Estimates for ideal, clean interfaces

Within surrogate r2SCAN+rVV10, CoAl(110) on ZrSi2(001) (C49 structure) (remark: this method has passed no lab check, and failed one on pairs that react) is found to have an interfacial work of separation of 3.05 J/m².
Pm-3m TmTl(110) on Fm-3m NiSi2(110) was studied in surrogate r2SCAN+rVV10, where its interfacial work of separation equals 2.59 J/m².
Within surrogate r2SCAN+rVV10, Mg$_{2}$PN$_{3}$(100) covered by SnNb$_{2}$O$_{6}$(100) is found to have an interfacial work of separation of 1.01 J/m².
P-31m Ta2N(11-2-1) on Pbcm PbO(100) was studied in surrogate r2SCAN+rVV10 (remark: this method failed a lab check: work of separation), where its interfacial work of separation equals 0.83 J/m².
Within surrogate r2SCAN+rVV10, Fm-3m LuS(100) on Pmc21 ScAlN2(010) [wurtzite (10-10)] (remark: this method failed a lab check: work of separation) is found to have an interfacial work of separation of 1.34 J/m².
Ti$_{2}$GaN(0001) covered by Ta$_{2}$C(10-10) was studied in surrogate r2SCAN+rVV10, where its interfacial work of separation equals 5.94 J/m².
Within surrogate r2SCAN+rVV10, Hf(0001) on TiSi$_{2}$(010) (C54 structure) (remark: this method has passed no lab check, and failed one on pairs that react) is found to have an interfacial work of separation of 3.98 J/m².
Li(110) covered by TaB$_{2}$(10-11) was studied in surrogate r2SCAN+rVV10, where its interfacial work of separation equals 2.21 J/m².
Pb(001) on SrMoO$_{4}$(001) (scheelite structure) was studied in surrogate r2SCAN+rVV10 (remark: this method failed a lab check: a work of adhesion's change between two substrates), where its interfacial work of separation equals 0.32 J/m².
Cr$_{3}$Si(110) covered by TiB(001) was studied in surrogate r2SCAN+rVV10, where its interfacial work of separation equals 5.15 J/m².
Within surrogate r2SCAN+rVV10, P4/mmm MnPt(101) on Pm-3m ZrIr3(100) is found to have an interfacial work of separation of 4.74 J/m².
Mo$_{2}$C(111) covered by CoPt(001) was studied in surrogate r2SCAN+rVV10, where its interfacial work of separation equals 4.37 J/m².
Within surrogate r2SCAN+rVV10, ZrW$_{2}$(110) covered by Zr$_{5}$Te$_{4}$(100) is found to have an interfacial work of separation of 2.13 J/m².
Within surrogate r2SCAN+rVV10, Hf$_{2}$Si(101) covered by Ni(111) is found to have an interfacial work of separation of 3.96 J/m².
ThOTe(001) covered by YB$_{4}$(100) was studied in surrogate r2SCAN+rVV10 (remark: this method failed a lab check: work of separation), where its interfacial work of separation equals 0.78 J/m².
Within surrogate r2SCAN+rVV10, SiC(110) (F-43m) covered by YOF(0001) is found to have an interfacial work of separation of 1.09 J/m².